Surrogate-model predictions

formula; functional; remark; result
Bi(0001) in contact with CrB-type VB(111); ML-r²SCAN+rVV10; this method has passed no lab check, and failed one on pairs that react; work of separation (WoS) 1.23 J m-2
FeBO3(10-14) (R-3c) grown on Cr2O3(10-11) (R-3c); ML-r²SCAN+rVV10; -; work of interfacial separation 1.25 J m-2
Cmcm Pd3S(110) on I4/mcm Pt3Ge(112); ML-r²SCAN+rVV10; -; work of interfacial separation 2.95 J m-2
BaCO3(001) (Pnma) grown on Ge(100) (Fd-3m); ML-r²SCAN+rVV10; -; work of interfacial separation 0.25 J m-2
CuInO2(11-20) (R-3m) grown on CaSO4(001) (Cmcm); ML-r²SCAN+rVV10; -; work of interfacial separation 0.48 J m-2
Pnnm CrB4(101) on P6/mmm ScB2(11-20); ML-r²SCAN+rVV10; -; work of interfacial separation 4.2 J m-2
CuAu(101) in contact with Ga2O3(0001) (corundum type); ML-r²SCAN+rVV10; this method failed a lab check: a work of adhesion's change between two substrates; work of separation (WoS) 1.16 J m-2
V3Si(111) (Pm-3n) grown on BaHI(001) (P4/nmm); ML-r²SCAN+rVV10; this method failed a lab check: work of separation; work of interfacial separation 0.59 J m-2
Fd-3m MgAl2O4(110) on P-4m2 AlGaAs2(112) [zincblende (110)]; ML-r²SCAN+rVV10; -; work of interfacial separation 1.37 J m-2
Tc(10-10) (P63/mmc) grown on HfTe2(0001) (P-3m1); ML-r²SCAN+rVV10; -; work of interfacial separation 1.38 J m-2
TiCoSb(100) (F-43m) grown on CsAu(110) (Pm-3m); ML-r²SCAN+rVV10; -; work of interfacial separation 1.07 J m-2
P42/mnm ZnF2(100) on I4/mmm SnF4(001); ML-r²SCAN+rVV10; -; work of interfacial separation 0.23 J m-2
CuGaO2(01-12) (R-3m) grown on ThOTe(001) (P4/nmm); ML-r²SCAN+rVV10; -; work of interfacial separation 0.41 J m-2
Fm-3m Ir(111) on P63/mmc SrCuAs(10-10); ML-r²SCAN+rVV10; this method failed a lab check: work of separation; work of interfacial separation 2.01 J m-2
Ir2P(111) (Fm-3m) grown on Si(111) (Fd-3m); ML-r²SCAN+rVV10; this method failed a lab check: work of separation; work of interfacial separation 3.51 J m-2
Ni(111) in contact with Ti-terminated 211 MAX-type Ti2SnC(0001); ML-r²SCAN+rVV10; this method has passed no lab check, and failed one on pairs that react; work of separation (WoS) 5.29 J m-2